Predictions of a model fitted to DFT for known or invented materials (not calculations).

* InAlAs (In fraction 0.5)/In0.3125Al0.25Ga0.4375Sb heterojunction, (001) orientation, at the in-plane lattice constant of Al0.5625Ga0.4375Sb: ML-HSE06 with spin–orbit coupling (remark: this method failed a lab check) VBM of In0.5Al0.5As relative to In0.3125Al0.25Ga0.4375Sb -0.66 eV
* In0.1875Al0.625Ga0.1875As/AlAsP (P fraction 0.4375) heterojunction, (110) orientation, at the in-plane lattice constant of GaAs: ML-HSE06 with spin–orbit coupling (remark: this method failed a lab check) VBM of In0.1875Al0.625Ga0.1875As relative to AlAs0.5625P0.4375 0.47 eV
* ZnS/ZnS0.25Se0.75 on GaAs(001): ML-HSE06 with spin–orbit coupling (remark: this method failed a lab check) VBM of ZnS relative to ZnS0.25Se0.75 -0.38 eV
* In0.3125Ga0.6875P0.5625Sb0.4375/In0.5Ga0.5As0.875Sb0.125 heterojunction, (110) orientation, at the in-plane lattice constant of InP: ML-HSE06 with spin–orbit coupling (remark: this method failed a lab check) VBM of In0.3125Ga0.6875P0.5625Sb0.4375 relative to In0.5Ga0.5As0.875Sb0.125 0.04 eV